Machine-learning estimates, not calculations

Within ML-estimated DFT (r2SCAN), interstitial Au (Au_i) diffusion in orthorhombic YF3 (charge state +2) is found to have a migration barrier of 1.72 eV.